These calculated values have been blurred a little, so none is exact

At the approximate HSE06 level, Sc replacing a Zr atom next to Sc in place of one Zr atom in monoclinic ZrO2 shows an equilibrium binding energy at the conduction band's bottom of -0.24 eV.
At the approximate HSE06 level, a nearest-neighbor pair of a nitrogen atom at an interstitial site and a nitrogen interstitial in monoclinic HfO2 (remark: N_i–N_i(-6) can rearrange into a lower defect; N_i–N_i(-6) is lower with its parts further apart; the host may rearrange around N_i–N_i(-6); N_i–N_i(-6) may not be converged; N_i(-3) can rearrange into a lower defect; the host may rearrange around N_i(-3); N_i can rearrange into a lower defect) shows a binding energy (positive if they attract) (Fermi level at the conduction band's bottom) of -1.3 eV.